formula	theory	remark	static relative permittivity ε$_r$
a-Al$_{0.52}$Si$_{0.27}$Ge$_{0.21}$O$_{1.74}$	ML-DFT-r2SCAN	a learned potential made the glass	6.7